Rough figures, taken from calculations and perturbed at random.

[approximate DFT (r2SCAN)] The energy of the substitutional solute deep inside the Ge region, relative to the primary interface site for Cu in an interfacial interstitial site of the Ge-on-Si(110) heterostructure (1.59×10¹⁴ per cm²) (remark: another sort of site lies lower) is about -0.31 eV.
Evaluating the CBO (CF − HfNBr) for CF on HfNBr with approximate r²SCAN+rVV10 with HSE06 band edges gives about 0.0 eV.
Approximate hybrid DFT (HSE06) predicts the E<sub>bind</sub> (energy cost of separating the pair) for neutral pair from neutral constituents for a defect pair of substitutional Sn on the Si site and a native O interstitial in low quartz (SiO<sub>2</sub>) to be -0.50 eV.
In approximate hybrid DFT (HSE06), the metastable (2+/3+) thermodynamic transition level below the conduction band edge associated with a defect pair of substitutional Al on the Zn site and a Te vacancy defect in cubic ZnTe (No. 216) (remark: Al_Zn–v_Te can rearrange into a lower defect) is about 1.72 eV.
Within approximate DFT (r2SCAN), the change in the band discontinuities ΔE<sub>v</sub> and ΔE<sub>c</sub> (Al<sub>0.5</sub>Ga<sub>0.5</sub>As minus GaAs) for Sb in place of As at the interface of Al0.5Ga0.5As on GaAs(001) (0.78×10¹⁴ per cm²) comes to about 0.0 eV.
If approximate r²SCAN+rVV10 with HSE06 band edges is used for cubic GaSb(110) grown on spinel ZnRh<sub>2</sub>O<sub>4</sub>(110), the resulting CBO (GaSb − ZnRh<sub>2</sub>O<sub>4</sub>) is about -0.88 eV.
Within approximate hybrid DFT (HSE06), the (4+/6+) thermodynamic transition level above the valence band edge for a defect pair of substitutional N on the O site and substitutional Y on the Hf site in monoclinic HfZrO<sub>4</sub> (No. 7, an ordered alloy) (remark: the host may rearrange around N_O–Y_Hf(+6); N_O–Y_Hf(+6) may not be converged; the host may rearrange around N_O–Y_Hf(+4); N_O–Y_Hf(+4) may not be converged) comes to 0.67 eV.
We report the approximate hybrid DFT (HSE06) E<sub>bind</sub> (energy cost of separating the pair) for n-type limit, E<sub>F</sub> = E<sub>c</sub> for a defect pair of substitutional Ca on the Zr site and substitutional Nb on the Zr site in monoclinic ZrO<sub>2</sub> (No. 14) as about -0.39 eV.
Q: What is the approximate hybrid DFT (HSE06) metastable (-/0) thermodynamic transition level below the conduction band edge for Ca on Zr's site next to Ta on Zr's site in monoclinic ZrO2 (P21/c)? A: about 4.44 eV.
Going by approximate hybrid DFT (HSE06), the E<sub>bind</sub> (energy cost of separating the pair) for neutral pair from neutral constituents for Cl on S's site next to Re on Mo's site in 2H-MoS2 (P63/mmc) (remark: the donor level of Re_Mo is probably too deep) should be 0.33 eV.
The E<sub>bind</sub> (energy cost of separating the pair) for neutral pair from neutral constituents obtained with approximate hybrid DFT (HSE06) for a defect pair of substitutional S on the N site and substitutional Zn on the Ga site in hexagonal GaN is 3.5 eV.
